| Compound | Method | Remark | Tensile modulus [GPa] |
|---|---|---|---|
| amorphous calcium hafnium titanium oxide (Hf/(Ca+Hf+Ti) = 0.33, Ti/(Ca+Hf+Ti) = 0.18) | ML-r2SCAN+rVV10 | a learned potential made the glass | 99 |